# Properties predicted by machine learning for possibly hypothetical materials

Formula	Symmetry	Case	Theory	Remark	Ionization potential [eV]
(10-14)-oriented Ag1 Rh1 S2 surface	R-3m	-	ML-r2SCAN+rVV10	-	5.44
(112)-oriented Ga1 Nd1 O3 surface	Pnma	-	ML-r2SCAN meta-GGA	4f levels left out	6.54
(42-1)-oriented clinopyroxene CaMnSi2O6 surface	-	-	ML-r2SCAN+U	-	5.46
(10-10)-oriented O9 Sc4 Tl2 surface	P-3c1	-	ML-r2SCAN meta-GGA	-	5.88
Al4InAs3O15	I41/amd	(100) surface	ML-r2SCAN meta-GGA	-	7.79
(103)-oriented Ga2 S4 Zn1 surface	I-4	-	ML-r2SCAN meta-GGA	-	6.35
(001)-oriented As8 Cd1 Mg1 surface	P-1	-	ML-r2SCAN+rVV10	-	4.51
(001)-oriented Ca2 O3 Sn1 surface	Immm	-	ML-r2SCAN+rVV10	-	4.11